Calculated results with some random noise added

Compound & Case & Theory & Binding energy (positive if they attract) (Fermi level at the valence band's top) [eV] \\
\hline
cubic AlAs & O_As substitution next to substitutional Te on the As sublattice & approximate HSE06 & -0.28 \\